Surrogate-model predictions

tetragonal FePt(101) on orthorhombic SrSn(001) by ML-predicted r2SCAN+rVV10 -> work of separation (WoS) 2 J m-2
C2/m TaSb2(001) on P21212 Pd7Se4(010) by ML-predicted r2SCAN+rVV10 -> work of separation (WoS) 3 J m-2
Pm-3m NdB6(111) on Fm-3m Co2MnGa(110) by ML-predicted r2SCAN+rVV10 -> work of separation (WoS) 2.8 J m-2
monoclinic ZnWO4(010) on cubic CaO(100) by ML-predicted r2SCAN+rVV10 -> work of separation (WoS) 1.1 J m-2
P63/mmc MoS2(0001) on P63/mmc Sc2O2S(0001) by ML-predicted r2SCAN+rVV10 -> work of separation (WoS) 0.3 J m-2
orthorhombic BaPbO3(110) on 4H SiC(0001)B by ML-predicted r2SCAN+rVV10 -> work of separation (WoS) 3.5 J m-2
cubic PdSb2(111) on cubic LaMg3(111) by ML-predicted r2SCAN+rVV10 -> work of separation (WoS) 3 J m-2
orthorhombic LaYO3(110) on InSe(0001) [P63/mmc] by ML-predicted r2SCAN+rVV10 -> work of separation (WoS) 0.3 J m-2
Fm-3m Al(111) on R-3m Bi2Se3(0001) by ML-predicted r2SCAN+rVV10 (remark: this method failed a lab check: work of separation) -> work of separation (WoS) 0.5 J m-2
cubic SmRh(110) on cubic Ni(110) by ML-predicted r2SCAN+rVV10 -> work of separation (WoS) 3.6 J m-2
Cu(111) on Nb2C(01−12) (anti-CdI2 structure) by ML-predicted r2SCAN+rVV10 (remark: this method has passed no lab check, and failed one on pairs that react) -> interfacial cleavage energy 3.1 J m-2
cubic Cs2GeF6(111) on cubic NaI(100) by ML-predicted r2SCAN+rVV10 -> work of separation (WoS) 0.2 J m-2
C2/c SrGa4O7(100) on I4/mmm Ba3In2O6(001) by ML-predicted r2SCAN+rVV10 -> work of separation (WoS) 1.6 J m-2
Mo(110) bonded to AlN(10−10) by ML-predicted r2SCAN+rVV10 (remark: this method failed its lab check) -> interfacial cleavage energy 3.1 J m-2
Cmcm LaRh(010) on Pm-3m BaMoO3(100) by ML-predicted r2SCAN+rVV10 -> work of separation (WoS) 3.1 J m-2
rhombohedral Bi3Se4(0001) on cubic TlCl(100) by ML-predicted r2SCAN+rVV10 (remark: this method failed a lab check: work of separation) -> work of separation (WoS) 0.2 J m-2
P-3m1 SrMg2As2(0001) on F-43m CuI(111)B by ML-predicted r2SCAN+rVV10 -> work of separation (WoS) 0.8 J m-2
tetragonal ZrH2(101) on tetragonal SrHBr(001) by ML-predicted r2SCAN+rVV10 (remark: this method failed a lab check: work of separation) -> work of separation (WoS) 0.3 J m-2
Fd-3m LuIr2(100) on Pm-3m MgPd(111) by ML-predicted r2SCAN+rVV10 -> work of separation (WoS) 3.2 J m-2
SiC(100) [F-43m] on tetragonal Sr4P2O(001) by ML-predicted r2SCAN+rVV10 -> work of separation (WoS) 2.1 J m-2
cubic Co2MnSi(110) on cubic LiZn(100) by ML-predicted r2SCAN+rVV10 -> work of separation (WoS) 2.4 J m-2
Pm-3n W(110) on P42/mnm RuIn3(101) by ML-predicted r2SCAN+rVV10 (remark: this method failed a lab check: work of separation) -> work of separation (WoS) 4.1 J m-2
Zr(0001) bonded to rutile-type TiO2(101) by ML-predicted r2SCAN+rVV10 (remark: this method failed a lab check: a work of adhesion's change between two substrates) -> interfacial cleavage energy 2.9 J m-2
cubic PdAs2(100) on TiO2(112) [I41/amd] by ML-predicted r2SCAN+rVV10 (remark: this method failed a lab check: work of separation) -> work of separation (WoS) 0.5 J m-2